Calculated results with some random noise added

Compound  System  Method  Result
ferroelectric orthorhombic HfO2  Mg on the Hf site next to Zr on the Hf site  approximate HSE06  association energy for Mg_Hf(-2) + Zr_Hf(0) → Mg_Hf–Zr_Hf(-2) 0.19 eV
wurtzite AlN  O on N's site next to Zr on Al's site  approximate HSE06  energy lowering upon pairing, O_N(+1) + Zr_Al(0) → O_N–Zr_Al(+1) 0.39 eV